Estimated by a model fitted to DFT

Compound, Space group, System, Method, Pair binding energy for (Si_i-Si_i) (q = +1) from Si_i (q = 0) + Si_i (q = +1) (positive if bound) [eV]
diamond cubic Si, "Fd-3m, No. 227", Si_i-Si_i, surrogate HSE, 3.39